Predictions of a model fitted to DFT for known or invented materials (not calculations)

[ML-r²SCAN+rVV10] HfAg₂RbCsTe₄ (P2, No. 3): enthalpy of formation = -0.86 eV per atom
[an ML model of a dielectric-dependent hybrid+SOC] KTa₀.₂₅Nb₀.₇₅O₃/K₀.₅Ag₀.₅NbO₃ heterostructure, strained to SrTiO₃ (001) (remark: this method failed a lab check): valence band lineup (first layer measured from the second layer) = -0.57 eV
[ML-r²SCAN+rVV10 with HSE06 band edges] R3̄ CaSnO₃(011̄2)/Fm3̄m BaS(100) heterointerface: valence band lineup (film measured from the substrate) = -1.66 eV
[ML-r²SCAN+rVV10 with HSE06 band edges] R3m InAlZnO₄(112̄0) contacted by C2/m TaSb₂(001) (remark: this method failed a lab check): φBn = 0.23 eV
[ML-r²SCAN+rVV10] film of CuPd(110) on BaF₂(110) (remark: this method failed a lab check): work of separation = 0.50 J/m2
[ML-r²SCAN+rVV10 with HSE06 band edges] TiSe₂/ML SnSe (remark: this method failed a lab check): φBn = 1.54 eV
[ML-DFT (r2SCAN)] MgPNS₂ (110) (I4₁/a, No. 88): VBM depth below vacuum = 6.44 eV
[ML-HSE06+SOC] InGaAs (87.5% In)/In₀.₅Al₀.₅As₀.₀₆₂₅P₀.₉₃₇₅ heterostructure, strained to InP (001) (remark: this method failed a lab check): conduction band lineup (second layer measured from the first layer) = 0.81 eV
[ML-r²SCAN+rVV10] Sc₂Te₃ bilayer (remark: this method failed a lab check): work of separation = 0.290 J/m2
[ML-DFT (r2SCAN)] TaFe12W3C2 (P-4m2): G = 108 GPa
[ML-hybrid DFT (HSE06)] NbRhO₄ (C2/m, No. 12): predicted energy band gap = 2.50 eV
[ML-r²SCAN+rVV10 with HSE06 band edges] P6₃mc CdS(0001)B contacted by I4/mmm WSi₂(110), lattice match 4 (remark: this method failed a lab check): φBn = 0.39 eV
[ML-DFT (r2SCAN)] Hf2AuZr (P4/mmm): enthalpy of formation = -0.31 eV per atom
[ML-r²SCAN+rVV10 with HSE06 band edges] P6₃/mmc BN(0001)/I4̄2m Zr₃GeO₈(001) heterointerface: valence band lineup (film measured from the substrate) = 2.10 eV
[ML-r²SCAN+rVV10] ordered Ga₂Te₂.₂₅S₀.₇₅ (Pnna, No. 52) (remark: without LO-TO splitting): maximum zone-center phonon frequency (no LO-TO splitting) = 367 cm⁻¹
[ML-r²SCAN+rVV10] NpRb₂O₂Cl₄ (C2/m, No. 12): hole effective mass = 12.9 m₀
[ML-r²SCAN+rVV10] P63/mmc Co(0001) on Pnma SrHfO3(010) (remark: this method failed a lab check): work of separation = 1.51 J/m2
[ML-DFT (r2SCAN)] Cu₅Ti₂La₃Ge₅ (R3̄, No. 148): electrical resistivity at 300 K = 110 μΩ cm
[ML-hybrid DFT (HSE06)] Nb₇VRb₈O₂₄ (R3, No. 146), antisite Rb on the Nb sublattice (remark: further charges may be stable): (+/0) thermodynamic transition level above the valence band edge = 1.27 eV
[ML-DFT (r2SCAN)] Sb₄Sc₂O₉ (P3̄c1, No. 165): G = 24.2 GPa
[ML-r²SCAN with HSE06's shift] amorphous 56Bi₂O₃·44B₂O₃ (remark: a learned potential made the glass; this method failed a lab check): predicted optical band gap Eg from the Tauc plot = 3.76 eV
[ML-r²SCAN+rVV10] KRb3Np2SbSe8 (C2/m): bulk modulus B = 30.7 GPa
[ML-r²SCAN+rVV10 with HSE06 band edges] Cu(001) on ZrO2(001) (tetragonal zirconia structure): φBn = 1.12 eV
[ML-PBEsol+SOC] MoW₄V₄ (P4/mmm, No. 123): electrical resistivity at 300 K = 8.5 μΩ cm